Machine-learning estimates (not simulated directly)

NiSc6Se2 (P-62m) by ML-DFT-r2SCAN -> predicted E_gap 0.0 eV